Estimates, from a fitted model

Columns: ML-estimated high-frequency relative permittivity; ML-estimated energy gap [eV]; ML-estimated bulk modulus B [GPa]; ML-estimated Debye temperature [K]; ML-estimated volume per atom [Å^3]
Nb3CeS6 15, 0.47, 93, 358, 19.56
NdSbO4 (C2/c, monoclinic) 3.9, 4.05, 147, 422, 13.42
KDySe2 5.0, 3.09, 39.9, 236, 28.7
Na4SrN2 5.1, 1.22, 41.5, 347, 19.76
Ba2Cu2B12O22 2.7, 3.03, 59, 458, 11.02
Sm2SrO4 (I4/mmm, tetragonal) 4.1, 5.05, 112, 386, 15.64
TbIO3 4.2, 3.19, 86, 281, 15.95
Cr2Sn2Te4Se 19, 0.20, 42.1, 190, 26.5
SrSc2Cr2S7 7.7, 1.08, 73, 354, 19.54
CaV4O10 4.0, 1.65, 62, 465, 12.78
AlGa3Sb4 13, 0.97, 56, 277, 28.5
TeCl2 5.0, 2.32, 14.9, 148, 29.7
Ga2P3NbO13 2.9, 4.07, 40.3, 433, 13.49
Cl2Sb 4.8, 3.18, 18.2, 166, 28.8
W0.8Mo0.2S2 11, 2.08, 57, 272, 17.73
Co2GeCl8 3.2, 3.58, 15.9, 192, 24.4